We used a machine-learned model to estimate what the named method would give for every value below; these are not calculations or measurements. Some random noise has been added.

The estimated HSE06 functional places the pairing energy for neutral pair from neutral constituents (> 0 is attractive) for a S_{i}-Al_{Si} pair in zinc-blende Si0.5Ge0.5 (atomically ordered alloy) at 1.10 eV.
Using estimated r2SCAN, we find that the relaxed adhesion energy (work per area to split the interface, minimized over which surface keeps the impurity) for Al(001) on ζ-Fe2N-type Mo2C(110) with C at a coverage of 0.38 ML where the two meet (remark: not checked against measurements) is 3.2 J/m^2.
Within estimated r2SCAN, the segregation energy (negative when the best interface site is more stable than a site inside the semiconductor) for one Te atom in place of a host Si atom at the junction of V3Ge and SiGe(100) (remark: an idealized interface) comes to about -2.41 eV.
Next is TiN(001) in contact with rhombohedral perovskite-type LaAlO3(11-20) across an interface containing 3.7 atoms of F per square nanometre (remark: this method failed a lab check: a work of adhesion's change between two substrates), where estimated r²SCAN+rVV10 puts the separation energy per unit area (after relaxation, impurity kept on the side that minimizes the energy) at 1.9 J/m^2.
Result for Mo at an interstitial site paired with substitutional Ta (Moᵢ–Ta_Ge) in Ge, estimated HSE06 level, pairing energy (neutral pair from neutral constituents, > 0 is attractive): 1.7 eV.
For the Ga(010)/rhombohedral trifluoride-type AlF3(10-10) stack with Mg at a dose of 8.3e14 cm^-2 between the layers (remark: this method failed a lab check: a work of adhesion's change between two substrates), the work of separation (relaxed separated slabs minus the joined interface, per unit area, with the impurity on its preferred side) at the estimated r²SCAN+rVV10 level of theory is about 0.9 J/m^2.
Estimated r2SCAN dopant segregation energy (best interface site relative to the semiconductor interior, negative if the interface is preferred) for the B_Si substitutional defect at the junction of Ti3Pt5 and Si(111) (remark: an idealized interface): -0.4 eV.
For one F atom in place of a host Se atom directly beside one H atom adsorbed on the sheet in 1L-WSe2 (remark: all defects neutral), we find the estimated HSE06 binding energy to be about 1.5 eV.
With estimated HSE06, the binding energy (positive if they attract) (between neutral defects) for the Ag interstitial complexed with a C substitutional on O (Ag(i)–C(O)) in rutile TiO2 (P4_2/mnm) is 1.64 eV.
Next is an interstitial Hf atom where Tm meets SiGe(100) (remark: an idealized interface), where estimated r2SCAN puts the dopant segregation energy (best interface site relative to the semiconductor interior, negative if the interface is preferred) at -2.0 eV.
Estimated HSE06 binding energy (energy released on pairing) for neutral pair from neutral constituents for a Zr_Al-Sb_O pair in θ-Al₂O₃ (C2/m): 3.0 eV.
